Estimates for ideal, clean interfaces

crystal  method  remark  work of separation [J/m²]
Bi2Al4O9 (100) [Pbam] covered by Mg (0001) [P63/mmc]  ML-r²SCAN+rVV10  this method failed a lab check: work of separation  0.48
Pm-3m PrCd(111) on P63/mmc Sm(0001)  ML-r²SCAN+rVV10  -  1.94
Fm-3m Au(111) on I41/amd YPO4(110)  ML-r²SCAN+rVV10  this method failed a lab check: work of separation  0.58
ZrS2 (0001) [P-3m1] covered by Ti6O (0001) [P-31c]  ML-r²SCAN+rVV10  this method failed a lab check: work of separation  2.78